These calculated values have been blurred a little, so none is exact

F on C's site next to a vacancy of Si in 4H-SiC in P63mc was studied in approximate HSE06 hybrid DFT (remark: v_Si can rearrange into a lower defect), where its pairing energy for F_C⁺¹ + V_Si⁻¹ -> (F_C-V_Si)⁰ (positive means attraction) equals 3.75 eV.